Compound, Symmetry, Theory, Estimated band gap [eV]
Si2NPCl2, "P21, monoclinic", ML-PBE0, 5.06